# Approximate values from a learned model for known or invented materials (not simulated directly)

Crystal	Space group	Functional	Formation enthalpy [eV per atom]
MnCoHfN3	P3m1, #156	ML-DFT (r2SCAN)	-0.81
Sc25GaO39	P1, #1	ML-hybrid DFT (HSE06)	-3.64
Ca5Hf5Ru4Pt6	Pm	ML-DFT (r2SCAN)	-0.81
Li4ZnGa2	P6/mmm, #191	ML-DFT (r2SCAN)	-0.27